According to ML-r²SCAN+rVV10 shifted to the HSE06 gap, Cs2RbPu2Tl3Br12 (Pm) has a direct absorption coefficient at 589 nm of 0.0 per μm.
At the ML-r²SCAN+rVV10 shifted to the HSE06 gap level, CeW2O8 (cerium tungsten oxide) (P-3m1, no. 164) shows a direct absorption coefficient at 589 nm of 0.0 per μm.
At the ML-r²SCAN+rVV10 shifted to the HSE06 gap level, Be13H21Cl2Ir (Fmm2) shows a direct absorption coefficient at 589 nm of 0.0 per μm.
According to ML-r²SCAN+rVV10 shifted to the HSE06 gap, Ba6N3H2I (P-3m1, no. 164) has a direct absorption coefficient at 589 nm of 0.1 per μm.